Surrogate-model predictions for real and hypothetical materials (not simulated directly):

ML-r²SCAN predicts that Ga₃Mn₄La₂Sb₃ (Pm, #6) has a plasma frequency of 1.50 eV.
ML-r²SCAN with HSE06's shift gives amorphous GeSbTeSe (atomic ratio Ge:Sb:Te:Se = 18:29:25:28) (remark: a learned potential made the glass; this method failed a lab check) a predicted Tauc gap of 0.74 eV.